# Estimates from a network trained on simulations for materials that may not exist (not calculations)

Crystal  Symmetry  Theory  Elastic shear modulus [GPa]
MnCo₆In  P4/mmm  ML-r²SCAN  69
Ba₂₄Mg₅TiO₃₆  P-3  ML-r2SCAN+U  34.5
Zr₆Si₆Ni₅Pt₆  Pmma  ML-r²SCAN  95
MgSr₃Hf₄  Pmm2  ML-r²SCAN  19.1